Estimated by a model fitted to DFT

Q: What does surrogate r2SCAN+rVV10 give for P4_2/n Zr3Si (100) on I4/mmm Ba2HfS4 (001) (remark: this method failed a lab check: work of separation)?
A: The ideal work of separation is 1.34 J/m2.

Task: estimate the surrogate r2SCAN+rVV10 result for I4/mcm W5Si3 (101) on Fd-3m YIr2 (111).
Answer: ideal work of separation 4.64 J/m2

Q: What does surrogate r2SCAN+rVV10 give for P6_3/mmc AgCoO2 (0001) on P3_121 AlPO4 (0001)?
A: The ideal work of separation is 1.33 J/m2.

Task: estimate the surrogate r2SCAN+rVV10 result for Fm-3m Al (110) on Cmcm HfSi2 (010).
Answer: ideal work of separation 2.52 J/m2

Task: estimate the surrogate r2SCAN+rVV10 result for Cmcm NbB (001) on Fm-3m CaSe (100) (remark: this method failed a lab check: work of separation).
Answer: ideal work of separation 1.57 J/m2

Q: What does surrogate r2SCAN+rVV10 give for P63/mmc Nb4AlC3(0001) on P-3m1 Li2CeP2(0001) (remark: this method failed a lab check: work of separation)?
A: The ideal work of separation is 2.08 J/m2.

Task: estimate the surrogate r2SCAN+rVV10 result for R-3c Ni3C(01-12) on Fm-3m PtSn2(110).
Answer: ideal work of separation 2.89 J/m2

Q: What does surrogate r2SCAN+rVV10 give for Cmce Ga (111) on Pnma ThSe2 (101) (remark: this method failed a lab check: work of separation)?
A: The ideal work of separation is 0.67 J/m2.

Q: What does surrogate r2SCAN+rVV10 give for Fm-3m ZrN(100) on P42/mnm MgSb2O6(001) (remark: this method failed a lab check: work of separation)?
A: The ideal work of separation is 3.93 J/m2.

Q: What does surrogate r2SCAN+rVV10 give for a La (111)/Ti-terminated Ti5Si3 (0001) (Mn5Si3 structure) stack (remark: this method has passed no lab check, and failed one on pairs that react)?
A: The ideal work of separation is 2.47 J/m2.

Task: estimate the surrogate r2SCAN+rVV10 result for R3m NiS (11-20) on Amm2 BaTiO3 (010) (remark: this method failed a lab check: work of separation).
Answer: ideal work of separation 0.57 J/m2

Task: estimate the surrogate r2SCAN+rVV10 result for P6_3/mmc Pr (0001) on P-3m1 CaMg2Bi2 (0001) (remark: this method failed a lab check: work of separation).
Answer: ideal work of separation 1.47 J/m2

Task: estimate the surrogate r2SCAN+rVV10 result for P4/mbm Nb3Si2(100) on Pbam Ca2SnO4(010) (remark: this method failed a lab check: work of separation).
Answer: ideal work of separation 2.73 J/m2

Task: estimate the surrogate r2SCAN+rVV10 result for Pm-3n Nb3Ge (100) on R-3 SbI3 (10-11) (remark: this method failed a lab check: work of separation).
Answer: ideal work of separation 2.3 J/m2

Task: estimate the surrogate r2SCAN+rVV10 result for Pnma SrNbO3 (100) on Pnma LaInO3 (100) (remark: this method failed a lab check: work of separation).
Answer: ideal work of separation 2.77 J/m2

Task: estimate the surrogate r2SCAN+rVV10 result for I4/mmm ZrH2 (101) on Pm-3m Mg3NF3 (100) (remark: this method failed a lab check: work of separation).
Answer: ideal work of separation 1.13 J/m2

Q: What does surrogate r2SCAN+rVV10 give for Pm-3m MgAg(100) on P41212 SiO2(100) (remark: this method failed a lab check: work of separation)?
A: The ideal work of separation is 2.39 J/m2.

Task: estimate the surrogate r2SCAN+rVV10 result for I-42d ZnCN2 (110) on P4/nmm TmOI (001).
Answer: ideal work of separation 0.23 J/m2

Task: estimate the surrogate r2SCAN+rVV10 result for R-3m Bi (01-12) on Pm-3m TaIr3 (110).
Answer: ideal work of separation 3.11 J/m2

Task: estimate the surrogate r2SCAN+rVV10 result for P6_3/mmc Ta2AlC (0001) on R-3m RbLaSe2 (11-20) (remark: this method failed a lab check: work of separation).
Answer: ideal work of separation 1.5 J/m2

Task: estimate the surrogate r2SCAN+rVV10 result for P4/mbm Nb3Si2 (100) on P6/mmm YB2 (10-11).
Answer: ideal work of separation 3.21 J/m2

Q: What does surrogate r2SCAN+rVV10 give for I4/mcm Ta5Ge3 (110) on I-42d AgInTe2 (110) (remark: this method failed a lab check: work of separation)?
A: The ideal work of separation is 2.07 J/m2.

Q: What does surrogate r2SCAN+rVV10 give for Fddd TiGe2 (111) on P-3m1 Ni2In3 (0001)?
A: The ideal work of separation is 1.98 J/m2.

Task: estimate the surrogate r2SCAN+rVV10 result for P2_1/c Pt5Se4 (001) on I4_1/a CaWO4 (112) (remark: this method failed a lab check: work of separation).
Answer: ideal work of separation 0.46 J/m2